Q: What does ML-DFT (r2SCAN) give for GaTaO₄ (gallium orthotantalate) (#30)?
A: The vibrational free energy (1000 K) is -195 meV/atom.

Q: What does ML-r2SCAN+rVV10 give for Mg2Al2Te2S3 (P-3m1)?
A: The vibrational free energy (1000 K) is -350 meV/atom.

Q: What does ML-DFT (r2SCAN) give for Hf2MoO4(PO4)2 (Pbcn)?
A: The vibrational free energy (1000 K) is -192 meV/atom.

Q: What does ML-r2SCAN+rVV10 give for KRb₄In₃S₇ (potassium rubidium indium sulfide) (#1)?
A: The vibrational free energy (1000 K) is -462 meV/atom.